Learned estimates of DFT results for materials that may not exist

We ran an ML model of a dielectric-dependent hybrid + spin-orbit coupling on β-Al0.75Ga1.25O3/β-Al1.25In0.5Ga0.25O3 on β-Ga2O3(−201) (remark: this method failed a lab check) and found that its valence band offset Ev(β-Al0.75Ga1.25O3) − Ev(β-Al1.25In0.5Ga0.25O3) is -0.2 eV.
When the calcium zirconate/BiAlxSc1−xO3 (x = 0.25) heterojunction on Ba0.5Sr0.5ZrO3(001) is calculated with an ML model of a dielectric-dependent hybrid + spin-orbit coupling (remark: this method failed a lab check), the valence band offset Ev(CaZrO3) − Ev(BiAl0.25Sc0.75O3) is -1.1 eV.
We ran an ML model of a dielectric-dependent hybrid + spin-orbit coupling on β-AlIn0.5Ga0.5O3/β-Al0.25In0.5Ga1.25O3 on β-AlIn0.25Ga0.75O3(−201) (remark: this method failed a lab check) and found that its valence band offset Ev(β-AlIn0.5Ga0.5O3) − Ev(β-Al0.25In0.5Ga1.25O3) is -0.2 eV.
We ran an ML model of a dielectric-dependent hybrid + spin-orbit coupling on the lead metastannate/LaxBi1−xYO3 (x = 0.5) heterojunction on BiScO3(001) (remark: this method failed a lab check) and found that its valence band offset Ev(PbSnO3) − Ev(La0.5Bi0.5YO3) is -0.4 eV.
We ran an ML model of a dielectric-dependent hybrid + spin-orbit coupling on β-Al0.25Ga1.75O3/β-Al0.75In0.5Ga0.75O3 on β-Al1.25In0.5Ga0.25O3(010) (remark: this method failed a lab check) and found that its valence band offset Ev(β-Al0.25Ga1.75O3) − Ev(β-Al0.75In0.5Ga0.75O3) is 0.0 eV.
We ran an ML model of a dielectric-dependent hybrid + spin-orbit coupling on Sr0.5Ca0.5SnO3/PbHf0.5Ge0.5O3 on KTaO3(001) (remark: this method failed a lab check) and found that its valence band offset Ev(Sr0.5Ca0.5SnO3) − Ev(PbHf0.5Ge0.5O3) is -1.5 eV.
When the Sr0.5Ca0.5Hf0.25Sn0.75O3/SrHfxSn1−xO3 (x = 0.25) heterojunction on BaSn0.5Ti0.5O3(001) is calculated with an ML model of a dielectric-dependent hybrid + spin-orbit coupling (remark: this method failed a lab check), the valence band offset Ev(Sr0.5Ca0.5Hf0.25Sn0.75O3) − Ev(SrHf0.25Sn0.75O3) is 0.0 eV.
We ran an ML model of a dielectric-dependent hybrid + spin-orbit coupling on the KTaxSb1−xO3 (x = 0.25)/AgTaxNb1−xO3 (x = 0.25) heterojunction on LSAT(001) (remark: this method failed a lab check) and found that its valence band offset Ev(KTa0.25Sb0.75O3) − Ev(AgTa0.25Nb0.75O3) is -1.6 eV.